Learned estimates of DFT results for materials that may not exist (not calculations)

Ca<sub>2</sub>PrSbO<sub>6</sub> (space group Pc)
functional: ML-r2SCAN
maximum longitudinal piezoelectric strain constant: 3.6 pC/N

AgInW<sub>2</sub>O<sub>8</sub> (space group I-4)
functional: ML-r2SCAN
maximum longitudinal piezoelectric strain constant: 3.5 pC/N

Li<sub>2</sub>Ti<sub>7</sub>Bi<sub>6</sub>O<sub>24</sub> (space group P31m)
functional: ML-r2SCAN
maximum longitudinal piezoelectric strain constant: 66.7 pC/N

TlFeS<sub>3</sub> (space group Cc)
functional: ML-r2SCAN
maximum longitudinal piezoelectric strain constant: 21.2 pC/N

Mg<sub>2</sub>AsO<sub>3</sub>(PO<sub>4</sub>) (space group Cm)
functional: ML-r2SCAN+U and HSE06
maximum longitudinal piezoelectric strain constant: 8.5 pC/N

Ag<sub>2</sub>CdSiTe<sub>3</sub>Po (space group Cm)
functional: ML-r2SCAN+rVV10 and r2SCAN
maximum longitudinal piezoelectric strain constant: 4.3 pC/N

RbAlSe<sub>2</sub> (space group P-4m2)
functional: ML-r2SCAN
maximum longitudinal piezoelectric strain constant: 2.0 pC/N

Gd3(TeO6)(BO3) (space group P63)
functional: ML-r2SCAN
maximum longitudinal piezoelectric strain constant: 2.5 pC/N

RaAg2GeSe4 (space group I222)
functional: ML-r2SCAN
maximum longitudinal piezoelectric strain constant: 2.3 pC/N

Na9Ta4Ag3Te8O8 (space group Pm)
functional: ML-r2SCAN+rVV10 and r2SCAN
maximum longitudinal piezoelectric strain constant: 7.2 pC/N

Sr15Lu8Ti6O39 (space group Pc)
functional: ML-r2SCAN
maximum longitudinal piezoelectric strain constant: 3.6 pC/N

Cu<sub>3</sub>NbTeSe<sub>2</sub>S (space group Cm)
functional: ML-r2SCAN
maximum longitudinal piezoelectric strain constant: 3.5 pC/N

ordered CdSiAs<sub>1.5</sub>P<sub>0.5</sub> (space group C2)
functional: ML-r2SCAN
maximum longitudinal piezoelectric strain constant: 1.0 pC/N

MgAg2HfSe3S (space group P1)
functional: ML-r2SCAN+rVV10 and r2SCAN
maximum longitudinal piezoelectric strain constant: 9.0 pC/N

SrGa2Sb2O7 (space group R32)
functional: ML-r2SCAN
maximum longitudinal piezoelectric strain constant: 1.4 pC/N

Cd<sub>2</sub>FeGe<sub>2</sub>As<sub>4</sub>P<sub>2</sub> (space group R3m)
functional: ML-r2SCAN
maximum longitudinal piezoelectric strain constant: 1.8 pC/N